Please note that all values here are machine-learned estimates of the indicated method's results, not actual calculations or measurements. Some random noise has been added.

For the Mo(110)/rock salt-type TiN(110) stack with O at a coverage of 3/4 ML between the layers (remark: this method has passed no lab check, and failed one on pairs that react), the relaxed separation work expected from surrogate r2SCAN+rVV10 is about 2.94 J/m².
The pair stabilization energy (energy saved by combining two neutral defects into a neutral complex) for N substituting for C next to the Zn_i defect in SiC (F-43m), according to surrogate HSE06, is 0.6 eV.
When Zr(0001) on FeB-type TiSi(110) with Zr at a coverage of 0.27 ML between them (remark: not checked against measurements) is treated with surrogate r2SCAN, the relaxed separation work (lower of the values for leaving the impurity on the film or on the substrate) is 3.3 J/m2.
Estimated relaxed work of separation (cost per unit area of detaching the film, with the impurity on the more favourable face) for an overlayer of Pt(001) on PdCoO2(01-12) (delafossite structure) with 11.6 atoms/nm² of C at the buried interface (remark: this method has passed no lab check, and failed one on pairs that react) (surrogate r2SCAN+rVV10): 2.3 J/m2.
